| formula | theory | remark | Schottky barrier Φn [eV] |
|---|---|---|---|
| ZrNi contact to Si(111) | ML-r2SCAN with HSE06 band edges | this method failed a lab check | 0.35 |
| PtIn2 contact to ZnO(000-1) | ML-r2SCAN with HSE06 band edges | this method failed a lab check | 0.52 |
| PdCu3 contact to AlGaSb2(001) | ML-r2SCAN with HSE06 band edges | this method failed a lab check | 0.47 |
| La5Si3 contact to AlGaN2(10-10) | ML-r2SCAN with HSE06 band edges | this method failed a lab check | 1.71 |
| Cr3Ge contact to SiGe(110) | ML-r2SCAN with HSE06 band edges | this method failed a lab check | 0.64 |
| LaPd5 contact to GaAs(110) | ML-r2SCAN with HSE06 band edges | this method failed a lab check | 0.74 |
| Ta3B4 contact to Si(110), with interfacial Sr | ML-r2SCAN with HSE06 band edges | this method failed a lab check | 0.36 |
| WN contact to 3C-SiC(110) | ML-r2SCAN with HSE06 band edges | this method failed a lab check | 0.24 |
| HfGa3 contact to F-terminated diamond(110) | ML-r2SCAN with HSE06 band edges | this method failed a lab check | 0.58 |
| WGe2 contact to InAlP2(110) | ML-r2SCAN with HSE06 band edges | this method failed a lab check | 1.05 |
| TaPt3 contact to InAlP2(001) | ML-r2SCAN with HSE06 band edges | this method failed a lab check | 1.11 |
| AuAl2 contact to ZnO(0001) | ML-r2SCAN with HSE06 band edges | this method failed a lab check | -0.85 |
| FeAl contact to AlN(10-10) | ML-r2SCAN with HSE06 band edges | this method failed a lab check | 2.60 |
| TiAl2 contact to β-Ga2O3(100) | ML-r2SCAN with HSE06 band edges | this method failed a lab check | 0.04 |
| TiAl3 contact to SiGe(110) | ML-r2SCAN with HSE06 band edges | this method failed a lab check | 0.54 |
| V2AlC contact to ZnTe(001) | ML-r2SCAN with HSE06 band edges | this method failed a lab check | 1.23 |
| W2B contact to O-terminated diamond(100) | ML-r2SCAN with HSE06 band edges | this method failed a lab check | 3.02 |
| ScIr2 contact to Ge(110) | ML-r2SCAN with HSE06 band edges | this method failed a lab check | 0.48 |
| PtSn2 on Si(001), with segregated Zn | ML-r2SCAN with HSE06 band edges | this method failed a lab check | 0.64 |
| VIr contact to N-terminated diamond(100) | ML-r2SCAN with HSE06 band edges | this method failed a lab check | 3.33 |
| TaB2 contact to H-terminated diamond(100) | ML-r2SCAN with HSE06 band edges | this method failed a lab check | 4.91 |
| Mo3P on GaSb(001) | ML-r2SCAN with HSE06 band edges | this method failed a lab check | 0.46 |
| HfB2 contact to ZnO(000-1) | ML-r2SCAN with HSE06 band edges | this method failed a lab check | 0.14 |
| ZrAg contact to AlGaAs2(110) | ML-r2SCAN with HSE06 band edges | this method failed a lab check | 0.78 |
| Zr2Pd on Si(111), with segregated N | ML-r2SCAN with HSE06 band edges | this method failed a lab check | 0.36 |
| Er5Si3 contact to Si(110) | ML-r2SCAN with HSE06 band edges | this method failed a lab check; 4f levels left out | 0.36 |
| Ca2In on diamond(001) | ML-r2SCAN with HSE06 band edges | this method failed a lab check | 4.44 |
| ZrVSi contact to diamond(111) | ML-r2SCAN with HSE06 band edges | this method failed a lab check | 4.06 |
| Ta5Sb4 contact to GaP(100) | ML-r2SCAN with HSE06 band edges | this method failed a lab check | 1.20 |
| CuAl contact to GaN(10-10) | ML-r2SCAN with HSE06 band edges | this method failed a lab check | 0.87 |
| AuCu3 contact to CdSe(0001) | ML-r2SCAN with HSE06 band edges | this method failed a lab check | 0.04 |
| PdBi2 on SiGe(001) | ML-r2SCAN with HSE06 band edges | this method failed a lab check | 0.77 |